- Al [I4/mmm], dilute W solute: ML-DFT-r2SCAN heat of solution from its element 0.10 eV
- full-Heusler Co₂CrSi: ML-DFT-r2SCAN plasma frequency 3.09 eV
- orthorhombic Sb₂SrTe₄ (100) surface [No. 62]: ML-r2SCAN+rVV10 ionization energy 4.66 eV
- Sr₃GeO (010)/SrP (101̄0) interface: ML-r2SCAN+rVV10 (remark: this method failed a lab check) work of separation 1.33 J/m²